Approximate values: calculated results with some random noise added.

Question: For sample 2 of the Si<sub>0.5</sub>Ge<sub>0.5</sub>/amorphous Ti<sub>0.62</sub>(Si,Ge)0.38 junction with Si replaced by P at site 3 of plane 2 (neighbour shell of 1 Ti, 2 Ge and 2 Si), what is the shift of the electron barrier in approximate HSE06 (VASP, unrelaxed, k points: 2)? Answer: about -0.2 eV.
Within the approximate r²SCAN approximation, the migration barrier (along [0 0 1]) for diffusion of interstitial Br in α-quartz SiO<sub>2</sub> (q = -1) (remark: The lowest form's or the saddle's largest moves, in the smaller cell and then in HSE06, add up to over 0.8 Å, so HSE06's value is less sure) takes the value about 0.37 eV.
For a vacancy–Al defect pair (VC–AlSi) in 4H-SiC, the transition level above valence band (0/-1) expected from approximate r²SCAN is 2.31 eV.
The value we adopt for the approximate r²SCAN+rVV10 with HSE06 band edges hole barrier of Fm-3m Co2MnSi(110) on Pm-3m Ca3PN(110) (remark: this method failed a lab check: a barrier's change between two metals on one substrate) is 0.16 eV.
For the migration barrier (in all three dimensions) of diffusion of interstitial Mn in zinc blende BN (q = +2, unpaired electrons: 1) (remark: If the spin changes on the way, to 3 unpaired electrons, the barrier in r2SCAN could be as low as 2.72 eV; If the spin changes on the way, to 3 unpaired electrons, the barrier in HSE06 could be as low as 2.59 eV), approximate r²SCAN yields about 3.02 eV.
At the approximate HSE level, the binding energy (positive if they attract) (N_O(-1) + v_O(+2) → N_O–v_O(+1)) for N on O's site next to a vacancy of O in theta-Al2O3 (C2/m) is 1.6 eV.
For the shift of the electron barrier for the In-for-Si substitution at plane 3, site 4 (4-fold coordinated by Si) in a-Ni<sub>0.50</sub>Si<sub>0.50</sub>-on-Si contact sample 3, the approximate r²SCAN (VASP, relaxed, spin orbit: False) value is 0.51 eV.
For Mn substituting for Al, Ga or In at the In<sub>0.5</sub>Al<sub>0.5</sub>P/In<sub>0.5</sub>Ga<sub>0.5</sub>P(001) interface (1.55×10¹⁴ atoms/cm²), the energy relative to the main interface site (in place of Ga, in the second atomic layer of In0.5Ga0.5P) expected from approximate r²SCAN is 0.0 eV.
Applied to the 2D heterostructure PtTeS/WSe<sub>2</sub> (remark: unreliable, as it has next to no gap; this method failed a lab check: barrier for holes), approximate r²SCAN+rVV10 with HSE06 band edges gives the hole barrier from the lower sheet into the upper as about 0.2 eV.
Entry for a Σ27(115) grain boundary in Rh with P at interstitial site 1: approximate r²SCAN (VASP, on a learned potential's structure, cutoff ev: 450, mesh ang: 32, semicore: True) segregation energy per defect = -1.87 eV.
Method: approximate r²SCAN (VASP, relaxed, spin orbit: False); property: segregation energy from the bulk; structure: In for Si in plane 4 (site 1, with 4 Si as neighbours) at a contact of amorphous Mo0.33Si0.67 on Si, sample 4; value: about -0.4 eV.
The predicted upper bound on the migration barrier (in all three dimensions) for diffusion of interstitial S in 4H-SiC (q = 0), using approximate r²SCAN, is about 1.61 eV.
With exchange and correlation described by approximate HSE, the binding energy (positive if they attract) (between neutral defects) for Cl on S's site next to P on S's site in 2H-MoS2 (P63/mmc) is 1.38 eV.
The approximate HSE value of the binding energy (positive if they attract) (between neutral defects) for Mo on In's site next to interstitial O in bixbyite In2O3 (Ia-3) is 2.48 eV.
The binding energy (positive if they attract) (between neutral defects) obtained with approximate HSE for a Mg–F defect pair (MgGa–FO) in monoclinic Ga<sub>2</sub>O<sub>3</sub> is 4.50 eV.
Evaluating the energy relative to the main interface site (in place of Si, in the fifth atomic layer of Si) for indium occupying Ge or Si lattice sites at the interface of germanium on (110)-oriented silicon (1.59×10¹⁴ atoms/cm²) with approximate r²SCAN gives 0.32 eV.
With exchange and correlation described by approximate r²SCAN, the activation energy of diffusion for Co migration by the vacancy mechanism in Cu (Fm-3m, fcc, on Cu's site, paired with a vacancy of Cu) is 2.0 eV.
